A fitted model's guesses for materials that may not exist.

Crystal & Space group & Theory & Predicted band gap E$_{g}$ [eV] \\
\hline
La2AuGe3 & Imm2 & ML-r²SCAN & 0.0 \\